Surrogate-model predictions

Crystal; Functional; Remark; Work of separation [J/m²]
Pm-3m CsBr(100) on I-42d MgGeAs2(001); surrogate r2SCAN+rVV10; -; 0.8
cubic Co(110) on cubic ZrO2(111); surrogate r2SCAN+rVV10; this method failed a lab check: work of separation; 1.4
Fm-3m TiN(100) on Pmmn Cu3Ge(001); surrogate r2SCAN+rVV10; -; 1.6
tetragonal MnF2(110) on trigonal Li2ZrF6(10-10); surrogate r2SCAN+rVV10; -; 0.5
cubic Yb(100) on orthorhombic RuP2(101); surrogate r2SCAN+rVV10; this method failed a lab check: work of separation; 2.8
orthorhombic ZrPtGe(100) on tetragonal BiOI(001); surrogate r2SCAN+rVV10; this method failed a lab check: work of separation; 1.2
hexagonal TaB2(10-11) on cubic Cu3Au(111); surrogate r2SCAN+rVV10; -; 2.7
orthorhombic ZrPtGe(100) on cubic LaRh2(100); surrogate r2SCAN+rVV10; -; 3.7
SiO2(001) [P41212] on trigonal CaZn2As2(0001); surrogate r2SCAN+rVV10; -; 1.1
cubic HfIr3(110) on trigonal Ta2C(01-11); surrogate r2SCAN+rVV10; -; 5.6
tetragonal Nb3B2(100) on orthorhombic Ta5B6(010); surrogate r2SCAN+rVV10; -; 6.9
Fm-3m Cu(110) on Pnma TiSi(110); surrogate r2SCAN+rVV10; -; 3.2
P6/mmm SrPd5(10-10) on Pnma Cs2S(001); surrogate r2SCAN+rVV10; this method failed a lab check: work of separation; 1.1
hexagonal K3Bi(10-10) on hexagonal GaN(10-10); surrogate r2SCAN+rVV10; -; 1
tetragonal Hf3Ge(100) on hexagonal Tb(10-10); surrogate r2SCAN+rVV10; -; 3.1
hexagonal AlTi4N3(0001) on cubic Yb(111); surrogate r2SCAN+rVV10; -; 2.6
Nb(110)/rutile-type GeO2(101) interface; surrogate r2SCAN+rVV10; this method failed a lab check: a work of adhesion's change between two substrates; 4.5
hexagonal CdSe(0001)A on cubic ZnTe(111)B; surrogate r2SCAN+rVV10; -; 1.3
Li(110)/TiSi(001) interface; surrogate r2SCAN+rVV10; this method has passed no lab check, and failed one on pairs that react; 1.9
hexagonal Co(10-11) on tetragonal CuBS2(110); surrogate r2SCAN+rVV10; this method failed a lab check: work of separation; 2
cubic Pd(111) on cubic PdGa(111); surrogate r2SCAN+rVV10; -; 3.3
cubic GeTe(100) on tetragonal AgLaOS(102); surrogate r2SCAN+rVV10; -; 1
hexagonal Zr2N2S(0001) on SiC(100) [F-43m]; surrogate r2SCAN+rVV10; -; 3.1
Ce(001)/MgTiO3(0001) interface; surrogate r2SCAN+rVV10; this method failed a lab check: a work of adhesion's change between two substrates; 1.6